In place of calculations or measurements, all entries below give a machine-learned model's estimate of what the named method would yield. Some random noise has been added.

For one Se atom in place of a host Ge atom in the interfacial region of AuCu/Ge (100) (remark: an idealized interface), we find the ML-r2SCAN bulk-to-interface transfer energy (dopant energy at the best interface site minus that in the semiconductor) to be -1.9 eV.
Within ML-r2SCAN, the best-site segregation energy (interface minus semiconductor interior) for the Ni3Sn4/Si (111) interface with one Mo atom in an interstitial position (remark: an idealized interface) comes to -2.4 eV.
Estimated E_b for neutral defects (energy cost of separating the pair) for a complex of interstitial lithium and interstitial sulfur in zincblende Si₀.₅Ge₀.₅ (ordered alloy phase) (ML-HSE06): 0.7 eV.
Based on ML-HSE06, the binding energy of the complex (energy cost of separating the pair) for neutral pair from neutral constituents for a complex of vanadium at an interstitial site and a selenium substitutional on oxygen in monoclinic ZrO$_{2}$ is estimated at 0.0 eV.
Going by ML-HSE06, the overall cluster binding energy (all species neutral, positive when more stable than the fully separated parts) for a single ZnSe3V defect in Ge should be 7.7 eV.
For the Li interstitial at the Ti/Si (100) interface (remark: an idealized interface), we find the ML-r2SCAN dopant segregation energy (positive if the dopant prefers the semiconductor interior to every interface site) to be -0.5 eV.
